Approximate values from a learned model for known or invented materials.

[ML-HSE06 hybrid DFT] nickel phosphide NiP₂ (space group C2/c, #15), (101) face, from the bulk band edges: ionization energy = 5.7 eV
[ML-r2SCAN meta-GGA] ZnBeO2 (space group I-42d), (100) surface, from the bulk band edges: ionization energy = 6.5 eV
[ML-r2SCAN meta-GGA] HfAsN₃ (space group C2/m, #12), (101̄) face, from the bulk band edges: ionization energy = 5.6 eV
[ML-HSE06 hybrid DFT] ruthenium bismuth sulfide RuBiS (space group P2₁/c, #14), (001) face, from the bulk band edges: ionization energy = 4.8 eV
[ML-r2SCAN meta-GGA] Cu2GeSe3 (space group Cmc21), (110) surface, from the bulk band edges: ionization energy = 5.0 eV
[ML-HSE06 hybrid DFT] BaBPS4 (space group P-1), (010) surface, from the bulk band edges: ionization energy = 6.2 eV
[ML-r2SCAN+U] Sr2PtTiO6 (space group Fm-3m), (110) surface, from the bulk band edges: ionization energy = 6.2 eV
[ML-HSE06 hybrid DFT] UBr₂Cl₂ (space group C2/m, #12), (001) face, from the bulk band edges: ionization energy = 7.5 eV
[ML-HSE06 hybrid DFT] CaB2O(OH)6·2H2O (space group P-1), (010) surface, from the bulk band edges: ionization energy = 7.3 eV
[ML-r2SCAN meta-GGA] LaTiO2(AsO4) (space group P21/c), (011) surface, from the bulk band edges: ionization energy = 7.3 eV
[ML-HSE06 hybrid DFT] magnesium vanadium oxide MgV₂O₆ (space group P1̄, #2), (111̄) face, from the bulk band edges: ionization energy = 9.5 eV
[ML-r2SCAN meta-GGA] copper tungsten oxide Cu₂WO₄ (space group P2/c, #13), (121) face, from the bulk band edges: ionization energy = 5.6 eV